Machine-learning estimates, not calculations

surrogate r2SCAN+rVV10 gives Pm-3m NbRh3(111) on P63/mmc Ti2InN(0001) a work of separation per unit area of 5.4 J m-2. surrogate r2SCAN+rVV10 gives a film of TiSi$_{2}$ (111) [Fddd] on Ru (10$\bar{1}$1) a work of separation per unit area of 4.8 J m-2.